{"compound": "interface between CaBi2 and GaN(10-10)", "method": "ML-r2SCAN", "areal energy density of the interface [J m⁻²]": 0.6}
{"compound": "interface between PtSn4 and ZnO(0001)", "method": "ML-r2SCAN", "areal energy density of the interface [J m⁻²]": 0.9}
{"compound": "Mg2La on Si(001)", "method": "ML-r2SCAN", "areal energy density of the interface [J m⁻²]": -0.2}
{"compound": "interface between Ir and AlGaN2(0001)", "method": "ML-r2SCAN", "areal energy density of the interface [J m⁻²]": 1.5}
{"compound": "VRh on AlN(0001)", "method": "ML-r2SCAN", "areal energy density of the interface [J m⁻²]": 1.8}
{"compound": "interface between PdGe and InGaAs2(001)", "method": "ML-r2SCAN", "areal energy density of the interface [J m⁻²]": 0.8}
{"compound": "interface between LaRh3 and Ge(111)", "method": "ML-r2SCAN", "areal energy density of the interface [J m⁻²]": -0.7}
{"compound": "interface between Hf2Cu and ZnS(001)", "method": "ML-r2SCAN", "areal energy density of the interface [J m⁻²]": -0.4}
{"compound": "HfC on GaP(110)", "method": "ML-r2SCAN", "areal energy density of the interface [J m⁻²]": 0.7}
{"compound": "interface between RuAl and ZnO(000-1)", "method": "ML-r2SCAN", "areal energy density of the interface [J m⁻²]": -0.9}
{"compound": "interface between WP2 and ZnTe(001)", "method": "ML-r2SCAN", "areal energy density of the interface [J m⁻²]": 1.6}
{"compound": "V3Si on AlN(0001)", "method": "ML-r2SCAN", "areal energy density of the interface [J m⁻²]": 2.4}